Estimates, from a fitted model

Columns: ML-estimated Debye temperature [K]; ML-estimated thermal conductivity [W m⁻¹ K⁻¹]
calcium copper platinum oxide (CaCu2PtO4) (P2/m) | 337, 4.28
As2TeV5 | 362, 4.07
Cr2Re3Si3 | 386, 6.5
Sr2CuTe0.61W0.39O6 | 398, 2.20
gallium indium copper sulfide (Ga0.76In0.24CuS2) | 325, 3.30
strontium iridium arsenide (SrIrAs) | 222, 8.0
ZrWTiTaNb | 257, 19.6
intermetallic Dy3Zn4Pd3 | 223, 19.5
Ni0.05Zr0.8Pt0.2Te3 | 179, 0.88
TaSe0.8S1.2 | 215, 10.5
europium aluminum copper selenide (EuAlCuSe3) (Pnma) | 222, 1.16
lanthanum telluride (La3Te) | 182, 8.6
TlCuSb2 | 170, 12.8
intermetallic V0.06Ta0.94 | 254, 37.2
Gd3B6Pd6C4 | 367, 14.2
YbGePd2 | 193, 12.5